According to ML-r2SCAN meta-GGA, the (1 1 1) face of Bi2Cu5B4O14 (P-1) (from the bulk band edges) has an ionization potential of 5.5 eV.
According to ML-r2SCAN meta-GGA, the (01-15) face of CdAl4P4S (R3m) (from the bulk band edges) has an ionization potential of 5.9 eV.
At the ML-HSE06 hybrid DFT level, the (0 0 1) face of Hg6Ge3Te4Se8 (P-1) (from the bulk band edges) shows an ionization potential of 5.6 eV.
According to ML-r2SCAN meta-GGA, the (1 0 3) face of scandium vanadate (P-4c2) (from the bulk band edges) has an ionization potential of 7.9 eV.